# Properties predicted by machine learning for materials that may not exist (not first-principles results)

Sc4Ir2AgGa (R-3m) | ML-r²SCAN | plasma frequency: 4.2 eV
Sm₈HfPd₇Sb₁₆ (I4̄m2, No. 119) | ML-r²SCAN | plasma frequency: 3.4 eV